1. monolayer HfS2 on Zn(10-10): ML-r2SCAN+rVV10 with HSE06 band edges (remark: this method failed a lab check) electron barrier 0.29 eV
2. glassy antimony-selenium (48 at.% Sb and 52 at.% Se): ML-r2SCAN+rVV10 (remark: a learned potential made the glass) formation energy -0.13 eV/atom
3. LaTiPd in No. 129: ML-r²SCAN (remark: without LO-TO splitting) highest zone-center phonon frequency 226 cm-1
4. Mg3HfO5 in No. 63, vacant O site (VO): ML-DD-RSH-CAM (remark: further charges may be stable) transition level above valence band (+1/0) 5.46 eV
5. Fm-3m NiO(100) on P42/mnm MgTa2O6(100): ML-r2SCAN+rVV10 with HSE06 band edges valence offset (film less substrate) 1.75 eV
6. amorphous As26Se6S68: ML-r2SCAN+D3 (remark: a learned potential made the glass) formation energy 0.00 eV/atom
7. fcc Rb, dilute solid solution of zirconium: ML-r²SCAN heat of solution from its element 1.83 eV
8. Ti12Al11SnAu6 in No. 14: ML-r²SCAN formation energy -0.51 eV/atom